Q: What does ML-r2SCAN, of the electrons alone, at long wavelengths give for B2Sb2S7F2 (P-1, No. 2)?
A: The birefringence is 0.640.

Task: estimate the ML-r2SCAN+U and HSE06 result for Ba4Ti3IrO12 (P4/m, No. 83).
Answer: birefringence 0.121

Task: estimate the ML-r2SCAN and HSE06 result for Zr3Ga5Si2Sb5O30 (C2/c, No. 15).
Answer: birefringence 0.069

Task: estimate the ML-r2SCAN and r2SCAN+rVV10 result for SnSeS (P21/c, No. 14).
Answer: birefringence 0.274

Task: estimate the ML-HSE06 hybrid DFT result for FeRh2O4 (Fd-3m, No. 227).
Answer: birefringence 0.000

Q: What does ML-r2SCAN+rVV10 and HSE06 give for EuGa2Te4 (Cccm, No. 66)?
A: The birefringence is 0.319.

Task: estimate the ML-r2SCAN and r2SCAN+rVV10 result for Ag2LaGaSe4 (I-4, No. 82).
Answer: birefringence 0.059

Q: What does ML-HSE06 hybrid DFT give for YHO (P4/nmm, No. 129)?
A: The birefringence is 0.026.

Q: What does ML-r2SCAN meta-GGA give for NaScSe2 (P3m1)?
A: The birefringence is 0.386.

Q: What does ML-HSE06 hybrid DFT give for TlCu2ICl2 (P21/m, No. 11)?
A: The birefringence is 0.091.

Task: estimate the ML-r2SCAN meta-GGA result for BaYSn4N7 (P63mc, No. 186).
Answer: birefringence 0.034

Task: estimate the ML-r2SCANh, of the electrons alone, at long wavelengths result for Pu2Ti2Zn3Se3O19 (Pc, No. 7).
Answer: birefringence 0.085

Q: What does ML-HSE06 hybrid DFT give for Li2Mg2Si3N6 (Amm2, No. 38)?
A: The birefringence is 0.038.

Task: estimate the ML-r2SCAN+U and HSE06 result for Fr2RbMoF6 (Fm-3m, No. 225).
Answer: birefringence 0.000

Q: What does ML-HSE06 hybrid DFT give for La3SnB3IrO14 (Cc, No. 9)?
A: The birefringence is 0.161.

Task: estimate the ML-r2SCAN meta-GGA result for CdZrO3 (R3c, No. 161).
Answer: birefringence 0.042